| compound | space group | functional | bulk modulus [GPa] |
|---|---|---|---|
| AlCr3In2C6 | Pmmm | ML-r2SCAN | 146 |
| Nd5Fe11O24 | P1 | ML-r2SCAN | 157 |
| K3ThF7 | Cm | ML-r2SCAN | 33 |
| Cr5Co | P4/mmm | ML-r2SCAN | 118 |
| SrSO3 | Pnma | ML-r2SCAN | 62 |
| Ir2Cu3 | P63/mmc | ML-r2SCAN | 238 |
| Rb6Mg2Cd5Pb5F30 | Pc | ML-r2SCAN | 53 |
| BeBr2 | Pna21 | ML-r²SCAN+rVV10 | 16 |